# Values estimated by a neural network for known or invented materials

We ran ML-r2SCAN with HSE06 band edges on O-site F (F_{O}) in strontium lutetium oxide SrLu₂O₄ (Pnma, orthorhombic) (in the growth that favours it most) (remark: further charges may be stable) and found that its ΔHf (EF = E_VBM + Eg/2) is -0.86 eV.
When Cs-site Ba (Ba_{Cs}) in cesium niobium tungsten oxide CsNbWO₆ (Cc, monoclinic) (in the growth that favours it most) is calculated with ML-r2SCAN with HSE06 band edges (remark: further charges may be stable), the ΔHf (EF = E_VBM + Eg/2) is -0.94 eV.
We ran ML-r2SCAN with HSE06 band edges on Li on Mg's site in Mg3HgS4 (P-43m) (in the growth that favours it most) (remark: further charges may be stable) and found that its ΔHf (EF = E_VBM + Eg/2) is 0.46 eV.
We ran an ML model of the study of a defect (r2SCAN+rVV10, against HSE06's band edges) on interstitial C (Cᵢ) in sodium indium antimonide NaInSb₄ (C2/c, monoclinic) (remark: further charges may be stable) and found that its defect formation energy at mid-gap under the most favorable growth conditions is 3.84 eV.
When Br on O's site in BiOBr (P4/nmm) (in the growth that favours it most) is calculated with ML-r2SCAN+rVV10 with HSE06 band edges (remark: further charges may be stable), the ΔHf (EF = E_VBM + Eg/2) is 1.80 eV.
We ran ML-r2SCAN+rVV10 with HSE06 band edges on Mg on Ga's site in Cu3Ga3Te4Se2 (C2) (in the growth that favours it most) (remark: further charges may be stable) and found that its ΔHf (EF = E_VBM + Eg/2) is 0.23 eV.
We ran an ML model of the study of a defect (r2SCAN+rVV10, against HSE06's band edges, with one trapped carrier's self-interaction removed) on Li on Mg's site in Mg2CdTe3 (Cmc21) (remark: further charges may be stable) and found that its defect formation energy at mid-gap under the most favorable growth conditions is 0.15 eV.
When Ca-site La (La_{Ca}) in perovskite CaSnO₃ (in the growth that favours it most) is calculated with ML-r2SCAN with HSE06 band edges (remark: further charges may be stable), the ΔHf (EF = E_VBM + Eg/2) is -1.24 eV.
When a vacant Te site (Va_{Te}) in IrTeS (Pbca, orthorhombic) (in the growth that favours it most) is calculated with ML-r2SCAN with HSE06 band edges (remark: further charges may be stable), the ΔHf (EF = E_VBM + Eg/2) is 2.57 eV.
We ran ML-r2SCAN with HSE06 band edges on a vacant Cs site (Va_{Cs}) in AuGeCs (C2, monoclinic) (in the growth that favours it most) (remark: further charges may be stable) and found that its ΔHf (EF = E_VBM + Eg/2) is 0.80 eV.
We ran ML-r2SCAN+rVV10 with HSE06 band edges on S-site N (N_{S}) in strontium gallium molybdenum sulfide Sr₃Ga₆Mo₂S₁₆ (I422, tetragonal) (in the growth that favours it most) (remark: further charges may be stable) and found that its ΔHf (EF = E_VBM + Eg/2) is 2.01 eV.
We ran ML-r2SCAN with HSE06 band edges on a vacant Ga site (Va_{Ga}) in lithium gallium tin germanide Li₃Ga₃Sn₁₂Ge₈ (F4̄3m, cubic) (in the growth that favours it most) (remark: further charges may be stable) and found that its ΔHf (EF = E_VBM + Eg/2) is 1.41 eV.
When P on S's site in CdS (F-43m) (in the growth that favours it most) is calculated with ML-r2SCAN with HSE06 band edges (remark: further charges may be stable), the ΔHf (EF = E_VBM + Eg/2) is 1.22 eV.
When a vacant O site (Va_{O}) in radium lutetium neptunium oxide Ra₂LuNpO₆ (Fm3̄m, cubic) (in the growth that favours it most) is calculated with ML-r2SCAN with HSE06 band edges (remark: further charges may be stable), the ΔHf (EF = E_VBM + Eg/2) is 0.38 eV.
We ran ML-r2SCAN+rVV10 with HSE06 band edges on Sn-site Co (Co_{Sn}) in potassium gold tin sulfide K₂Au₂SnS₄ (P1̄, triclinic) (in the growth that favours it most) (remark: further charges may be stable) and found that its ΔHf (EF = E_VBM + Eg/2) is 0.91 eV.
When Sb-site Ge (Ge_{Sb}) in rubidium palladium antimonide Rb₂PdSb₂ (Cmcm, orthorhombic) (in the growth that favours it most) is calculated with ML-r2SCAN with HSE06 band edges (remark: further charges may be stable), the ΔHf (EF = E_VBM + Eg/2) is 0.60 eV.